Machine-learning estimates, not calculations

BaTiF$_{6}$(11$\bar{2}$0) with a Pd(111) overlayer
functional: ML-estimated r2SCAN+rVV10
remark: this method failed a lab check: work of separation
work of separation (WoS): 0.46 J/m^2

I4/mmm Pt2Si(101) on P63/mmc Tb(10-10)
functional: ML-estimated r2SCAN+rVV10
work of separation (WoS): 3.85 J/m^2

Ti$_{3}$B$_{4}$(001) with a LaZn(100) overlayer
functional: ML-estimated r2SCAN+rVV10
work of separation (WoS): 2.78 J/m^2

YNi$_{2}$(111) with a Pt(111) overlayer
functional: ML-estimated r2SCAN+rVV10
work of separation (WoS): 4.66 J/m^2

Hf$_{2}$Si(001) with a TaTe$_{4}$(100) overlayer
functional: ML-estimated r2SCAN+rVV10
work of separation (WoS): 3.02 J/m^2

GeSe(100) with an Au(100) overlayer
functional: ML-estimated r2SCAN+rVV10
remark: this method failed a lab check: work of separation
work of separation (WoS): 1.14 J/m^2

HfO$_{2}$(010) (Pbca) with a Ba$_{4}$Sb$_{2}$O(001) overlayer
functional: ML-estimated r2SCAN+rVV10
work of separation (WoS): 0.99 J/m^2

RbTmO$_{2}$(10$\bar{1}$4) with a NiS(02$\bar{2}$1) overlayer
functional: ML-estimated r2SCAN+rVV10
remark: this method failed a lab check: work of separation
work of separation (WoS): 0.82 J/m^2

Zn$_{2}$V$_{2}$O$_{7}$(110) with an AgScSe$_{2}$(10$\bar{1}$0) overlayer
functional: ML-estimated r2SCAN+rVV10
work of separation (WoS): 1.06 J/m^2

NaMgAs(101) with a K$_{2}$Pt(111) overlayer
functional: ML-estimated r2SCAN+rVV10
work of separation (WoS): 0.73 J/m^2

Lu$_{2}$Ti$_{2}$O$_{7}$(110) with a TiCoSb(110) overlayer
functional: ML-estimated r2SCAN+rVV10
work of separation (WoS): 1.24 J/m^2

V(110) deposited on Ca-terminated orthorhombic perovskite-type CaSnO$_{3}$(010)
functional: ML-estimated r2SCAN+rVV10
remark: this method failed a lab check: a work of adhesion's change between two substrates
interfacial cleavage energy: 1.82 J/m^2

Sr$_{2}$Sn(100) with a DyH$_{2}$(110) overlayer
functional: ML-estimated r2SCAN+rVV10
remark: this method failed a lab check: work of separation
work of separation (WoS): 0.94 J/m^2

Li(110) deposited on orthorhombic perovskite-type CaTiO$_{3}$(100)
functional: ML-estimated r2SCAN+rVV10
remark: this method failed a lab check: a work of adhesion's change between two substrates
interfacial cleavage energy: 1.37 J/m^2

HoRh(110) with a Sc$_{5}$Si$_{3}$(10$\bar{1}$0) overlayer
functional: ML-estimated r2SCAN+rVV10
work of separation (WoS): 2.97 J/m^2

Ti$_{3}$AlN(110) with an YPt$_{3}$(111) overlayer
functional: ML-estimated r2SCAN+rVV10
work of separation (WoS): 4.31 J/m^2